Surrogate-model predictions

Compound, Theory, Remark, Work of separation [J/m²]
matlockite-type BiOCl(001)/Fe(110) interface, surrogate r2SCAN+rVV10, this method failed a lab check: a work of adhesion's change between two substrates, 0.7